Calculated results with some random noise added

polar orthorhombic HfO2 in Pca21, #29, Mg substituting for Hf adjacent to Ta substituting for Hf (Mg_Hf–Ta_Hf) by approximate HSE06 (remark: the host may rearrange around Mg_Hf–Ta_Hf(+1); the host may rearrange around Mg_Hf(0)) => binding energy (Mg_Hf^0 + Ta_Hf^1+ ⇌ (Mg_Hf–Ta_Hf)^1+, energy released on pairing) 0.5 eV
alpha-Ge, substitutional Si adjacent to substitutional Sn (Si_Ge–Sn_Ge) by approximate HSE06 => binding energy (Si_Ge^0 + Sn_Ge^0 ⇌ (Si_Ge–Sn_Ge)^0, energy released on pairing) 0.25 eV
diamond cubic Si in Fd-3m, #227, substitutional Au adjacent to interstitial F (Au_Si–F_i) by approximate HSE06 => binding energy (Au_Si^1- + F_i^1+ ⇌ (Au_Si–F_i)^0, energy released on pairing) 0.96 eV
monoclinic ZrO2, N substituting for O adjacent to Si substituting for Zr (N_O–Si_Zr) by approximate HSE06 (remark: N_O–Si_Zr(+5) can rearrange into a lower defect; N_O–Si_Zr(+5) may not be converged) => binding energy (N_O^5+ + Si_Zr^0 ⇌ (N_O–Si_Zr)^5+, energy released on pairing) 1.83 eV